Estimates, from a fitted model

For each compound: ML-estimated Debye temperature [K]; ML-estimated shear modulus [GPa]; ML-estimated atomic volume Ω [Å³/atom]; ML-estimated formation enthalpy per atom [eV/atom]; ML-estimated bulk modulus K [GPa]
LuInRh<sub>2</sub>: 296 62 17.3 -0.83 157
MgNbNi<sub>2</sub>P<sub>2</sub>: 426 79 13.3 -0.78 159
Al3S: 455 37.1 18.1 -0.44 72
Pr<sub>2</sub>P<sub>7</sub>Ga<sub>9</sub>Mn<sub>3</sub> (P-6): 322 48.7 18.0 -0.60 82
Li<sub>0.288</sub>Nb<sub>0.012</sub>TaS<sub>2</sub>: 257 40.3 18.4 -1.28 76
Ni<sub>0.651</sub>Pd<sub>0.279</sub>S: 333 39.7 15.0 -0.47 108
Sm<sub>6</sub>MgFe<sub>2</sub>S<sub>2</sub>O<sub>10</sub>: 382 58 14.6 -3.09 130
Co2OSc4: 350 41.9 16.2 -1.14 115
NbB<sub>12</sub>: 992 202 7.6 -0.19 241
SmFe4In0.6Al7.4: 469 74 15.4 -0.36 115
Tl<sub>2</sub>Se<sub>3</sub>: 125 9.1 28 -0.23 22.2
Ni6Mo6N (Fd-3m): 476 121 12.4 -0.14 304
Ca2Cr3(AsO)2: 343 53 15.3 -1.53 79
RbRu<sub>2</sub>O<sub>6</sub> (Fd-3m): 323 51 14.4 -1.19 117
Co7Mo1.5Zr4.5: 353 62 14.9 -0.31 176
Ir0.58Rh0.288Cr0.072S2: 317 55 16.6 -0.52 130